crystal & functional & remark & predicted Tauc gap energy E$_T$ [eV] \\
\hline
a-B$_{0.58}$Mg$_{0.32}$Ti$_{0.1}$O$_{1.39}$ & ML-r2SCAN with HSE06's shift & a learned potential made the glass; this method failed a lab check & 4.44 \\
a-Al$_{0.4}$Pb$_{0.3}$Bi$_{0.15}$Ga$_{0.15}$O$_{1.35}$ & ML-r2SCAN with HSE06's shift & a learned potential made the glass; this method failed a lab check & 3.45 \\
a-Ga$_{0.61}$B$_{0.21}$W$_{0.12}$Sn$_{0.06}$O$_{1.71}$ & ML-r2SCAN with HSE06's shift & a learned potential made the glass; this method failed a lab check & 4.28 \\
a-Se$_{0.65}$Te$_{0.28}$Ge$_{0.07}$ & ML-r2SCAN with HSE06's shift & a learned potential made the glass; this method failed a lab check & 1.00 \\
a-Ta$_{0.7}$La$_{0.3}$O$_{2.2}$ & ML-r2SCAN with HSE06's shift & a learned potential made the glass; this method failed a lab check & 4.88 \\
amorphous aluminum yttrium oxynitride (Al$_{0.75}$Y$_{0.25}$O$_{0.704}$N$_{0.531}$) & ML-r2SCAN with HSE06's shift & a learned potential made the glass; this method failed a lab check & 4.18 \\
amorphous Ti76Ta24 oxynitride with 14% N & ML-r2SCAN with HSE06's shift & a learned potential made the glass; this method failed a lab check & 3.56 \\
a-Se$_{0.5}$S$_{0.41}$Ge$_{0.09}$ & ML-r2SCAN with HSE06's shift & a learned potential made the glass; this method failed a lab check & 1.86 \\
a-Si$_{0.7}$Al$_{0.21}$Ca$_{0.09}$O$_{1.8}$ & ML-r2SCAN with HSE06's shift & a learned potential made the glass; this method failed a lab check & 6.92 \\
a-Nb$_{0.38}$As$_{0.37}$Se$_{0.25}$ & ML-r2SCAN with HSE06's shift & a learned potential made the glass; this method failed a lab check & 1.96 \\
a-Zr$_{0.66}$Mg$_{0.2}$Hf$_{0.08}$Ta$_{0.06}$O$_{1.83}$ & ML-r2SCAN with HSE06's shift & a learned potential made the glass; this method failed a lab check & 5.14 \\
amorphous silicon tantalum oxynitride (Si$_{0.89}$Ta$_{0.11}$O$_{0.596}$N$_{0.973}$) & ML-r2SCAN with HSE06's shift & a learned potential made the glass; this method failed a lab check & 3.72 \\
amorphous Si74Zn20Zr6 oxide & ML-r2SCAN with HSE06's shift & a learned potential made the glass; this method failed a lab check & 5.60 \\
amorphous silicon boron barium oxynitride (Si$_{0.4}$B$_{0.32}$Ba$_{0.28}$O$_{1.154}$N$_{0.271}$) & ML-r2SCAN with HSE06's shift & a learned potential made the glass; this method failed a lab check & 5.27 \\
a-Al$_{0.59}$Pb$_{0.41}$O$_{1.3}$ & ML-r2SCAN with HSE06's shift & a learned potential made the glass; this method failed a lab check & 3.46 \\
a-Se$_{0.79}$Si$_{0.21}$ & ML-r2SCAN with HSE06's shift & a learned potential made the glass; this method failed a lab check & 1.84 \\